Read every value below as a machine-learned estimate of what the stated method would give, not as a calculation or measurement. Some random noise has been added.

ML-estimated r2SCAN+rVV10 puts the relaxed separation energy per unit area for LaGaO3(010) (orthorhombic perovskite structure) coated with Ag(111), with 11.0 Cl atoms per square nanometre at the boundary (remark: this method failed a lab check: a work of adhesion's change between two substrates) at 1.3 J/m².
The ML-estimated r2SCAN result for the relaxed separation work of an interface holding an amount of Ti equivalent to 0.38 ML between In(101) and Nb-ended aluminium diboride-type NbB2(0001) (remark: not checked against measurements) is about 3.3 J/m2.
Our ML-estimated r2SCAN+rVV10 estimate of the relaxed separation energy per unit area for an overlayer of In(101) on YF3(111) (β-YF3 structure) with Cl at 0.69 monolayer coverage at the buried interface (remark: this method failed a lab check: a work of adhesion's change between two substrates) is about 0.62 J/m².
System: an interface holding 9.0 atoms/nm² of H between TiN(001) and Mo-ended Mo2B(001) (CuAl2 structure) (remark: this method has passed no lab check, and failed one on pairs that react); functional: ML-estimated r2SCAN+rVV10; impurity-modified work of separation: 1.36 J/m2.
Within ML-estimated r2SCAN+rVV10, the relaxed work of separation (cost per unit area of detaching the film, with the impurity on the more favourable face) for an overlayer of Rh(111) on SiO2(111) (α-cristobalite structure) with Al at 1/4 monolayer coverage at the buried interface (remark: this method failed a lab check: a work of adhesion's change between two substrates) comes to 2.2 J/m².
Applied to Cu(001) in contact with SnO2(110) (rutile structure) across an interface containing a sheet density of 1.3e15 Zr atoms per cm² (remark: this method failed a lab check: a work of adhesion's change between two substrates), ML-estimated r2SCAN+rVV10 gives the relaxed separation work as 0.91 J/m2.
The short answer is that the ML-estimated r2SCAN+rVV10 impurity-modified work of separation for the TiN(001)/TaN(11-20) (ε-TaN structure) boundary decorated with a sheet density of 5.1e14 H atoms per cm² (remark: this method has passed no lab check, and failed one on pairs that react) is 0.8 J/m2.
For a system consisting of the interface between Nb(110) and rock salt-type NaCl(110) containing H impurities at 4.6e14 cm⁻² (remark: this method failed a lab check: a work of adhesion's change between two substrates), the ML-estimated r2SCAN+rVV10 relaxed separation work is 0.76 J/m2.
Density functional theory with ML-estimated r2SCAN+rVV10 puts the work of separation after relaxation for Re(0001) on MoO2(010) (tugarinovite structure) with H at an areal density of 13.7 nm^-2 where the two meet (remark: this method has passed no lab check, and failed one on pairs that react) at about 0.6 J/m2.
Within ML-estimated r2SCAN+rVV10, the separation energy per unit area (after relaxation, impurity kept on the side that minimizes the energy) for an overlayer of Ni(111) on rhombohedral trifluoride-type AlF3(11-20) with O at an areal density of 13.0 nm^-2 at the buried interface (remark: this method failed a lab check: a work of adhesion's change between two substrates) comes to about 0.6 J/m².
With the ML-estimated r2SCAN functional, the work of separation after relaxation for the In(101)/polar orthorhombic hafnia-type ZrO2(210) interface after the addition of S impurities at 1.3e15 cm⁻² (remark: not checked against measurements) works out to 0.5 J/m².
The relaxed separation energy per unit area for HfSi2(111) (C49 structure) covered first with C impurities at 2.6e14 cm⁻² and then with Nb(110) (remark: this method has passed no lab check, and failed one on pairs that react), according to ML-estimated r2SCAN+rVV10, is about 3.7 J/m2.
